Q: What does ML-r2SCAN+rVV10 give for Ca2Ni2Cu [P-1]?
A: The rigidity modulus is 30.0 GPa.

Q: What does ML-r2SCAN+rVV10 with HSE06 band edges give for zircon-type YVO4(100) with a cubic InP(110) overlayer?
A: The VBO (InP relative to YVO4) is 3.32 eV.

Task: estimate the ML-r2SCAN+rVV10 result for Ba(110) on VN(110) (rock salt structure) (remark: this method failed a lab check).
Answer: interface separation energy 2.19 J/m2

Q: What does ML-HSE06+SOC give for the In0.75Al0.25As0.25P0.75/AlxGa1−xAs (x = 0.9375) heterojunction, coherently strained to (110)-oriented GaAs (remark: this method failed a lab check)?
A: The VBO (In0.75Al0.25As0.25P0.75 relative to Al0.9375Ga0.0625As) is 0.23 eV.

Task: estimate the ML-r2SCAN result for Ba2BiAlO6 [P21/c].
Answer: conduction-band effective mass 0.34 m₀

Q: What does ML-r2SCAN give for the a-SiO2/a-HfO2 interface with Ac–Zr oxide interlayer (cation ratio 50:50) (remark: a learned potential made the glass; this method failed a lab check; the HfO2 is largely crystalline)?
A: The V_th shift is -0.408 V.

Task: estimate the ML-r2SCAN result for La2Au3Zn [Cm].
Answer: ρ(300 K) 61 μΩ cm

Task: estimate the ML-r2SCAN result for InGaAs2(001) with a LaRh2 overlayer.
Answer: energy per unit interface area -0.31 J/m2

Q: What does ML-HSE06+SOC give for the In0.5Ga0.5As0.75P0.25/Al0.875Ga0.125As0.125Sb0.875 heterojunction, coherently strained to (001)-oriented InAs (remark: this method failed a lab check)?
A: The VBO (In0.5Ga0.5As0.75P0.25 relative to Al0.875Ga0.125As0.125Sb0.875) is -0.06 eV.

Task: estimate the ML-r2SCAN+rVV10 result for the Si-terminated Mo5Si3(110)/CuZn(110) interface (remark: this method failed a lab check).
Answer: interface separation energy 2.68 J/m2

Q: What does ML-r2SCAN+rVV10 give for P-3m1 SrZn2As2(0001) on Fd-3m C(100), fit 3 (remark: this method failed a lab check)?
A: The work of separation per unit area is 2.14 J/m2.

Task: estimate the ML-HSE06+SOC result for the InAs1−xPx (x = 0.625)/Hg0.1875Mg0.8125Se0.875Te0.125 heterojunction, coherently strained to (001)-oriented AlP0.0625Sb0.9375 (remark: this method failed a lab check).
Answer: VBO (InAs0.375P0.625 relative to Hg0.1875Mg0.8125Se0.875Te0.125) 0.82 eV

Q: What does ML-r2SCAN+rVV10 with HSE06 band edges give for cubic GeTe(111) with a trigonal BaMg2Bi2(0001) overlayer?
A: The VBO (BaMg2Bi2 relative to GeTe) is 0.11 eV.

Q: What does ML-r2SCAN with HSE06's shift give for melt-quenched amorphous As28In3Se69 (remark: a learned potential made the glass; this method failed a lab check)?
A: The predicted Tauc gap is 1.52 eV.

Q: What does ML-HSE06 give for YMn2AlZr2N6 [P21]?
A: The formation energy is -1.30 eV atom⁻¹.

Task: estimate the ML-r2SCAN+rVV10 with HSE06 band edges result for a tetragonal Pd4Se(001)/hexagonal BeO(11-20) Schottky contact (remark: this method failed a lab check).
Answer: electron injection barrier 5.34 eV

Task: estimate the ML-r2SCAN result for NdHgO2Cl [P21/m].
Answer: conduction-band effective mass 0.56 m₀

Q: What does an ML model of a dielectric-dependent hybrid+SOC give for the LaLuO3/BaSnO3 heterojunction, coherently strained to (001)-oriented Ba0.5Sr0.5HfO3 (remark: this method failed a lab check)?
A: The VBO (LaLuO3 relative to BaSnO3) is 0.83 eV.

Task: estimate the ML-HSE06 result for a substitutional Er impurity at the Li site (Er_Li) in Li7TaCu2SnO11 [P-3] (remark: further charges may be stable; 4f levels left out).
Answer: E(0/1+) - E_VBM 2.32 eV

Q: What does ML-r2SCAN+rVV10 give for BiTeSe3 [P-1]?
A: The predicted energy band gap is 0.05 eV.

Q: What does ML-HSE06 give for Ga4As3P [P-4m2]?
A: The predicted energy band gap is 1.67 eV.

Task: estimate the ML-r2SCAN+rVV10 result for the (01-15) surface of (TeF3)(AsF4) [R3].
Answer: surface formation energy 0.15 J/m2

Q: What does ML-r2SCAN+U and HSE06 give for Ruddlesden-Popper K3Ni2F7?
A: The ε_inf is 2.16.

Task: estimate the ML-r2SCAN+rVV10 result for the (101) surface of Ba4As2O [I4/mmm] (from the bulk band edges).
Answer: ionization energy 2.21 eV

Task: estimate the ML-r2SCAN+rVV10 result for Ba2Mg14Sn7Ge2Bi29 [P21/c].
Answer: average linear thermal expansion coefficient at 300 K 14.3 10⁻⁶/K

Task: estimate the ML-r2SCAN result for FeNiPd4Au2 [C2/m].
Answer: formation energy -0.08 eV atom⁻¹

Task: estimate the ML-r2SCAN result for crystalline Zr3TaC4 on a-Al2O3 (remark: a learned potential made the glass; this method failed a lab check).
Answer: Φ_m,eff 4.02 eV

Task: estimate the ML-r2SCAN+rVV10 with HSE06 band edges result for an α-Pa(101)/cubic KHgF3(100) Schottky contact (remark: this method failed a lab check).
Answer: electron injection barrier -0.27 eV

Task: estimate the ML-r2SCAN+rVV10 with HSE06 band edges result for trigonal La2O3(01-11) with a tetragonal ZrO2(101) overlayer.
Answer: VBO (ZrO2 relative to La2O3) -0.73 eV

Q: What does ML-r2SCAN give for Nb3Ir on ZnS(110)?
A: The energy per unit interface area is 0.92 J/m2.

Task: estimate the ML-r2SCAN result for the (001) surface of Sc2MoGe2 [P4/mbm].
Answer: surface formation energy 1.73 J/m2

Q: What does ML-r2SCAN+rVV10 give for C9H9Br3 [P-1]?
A: The conduction-band effective mass is 2.69 m₀.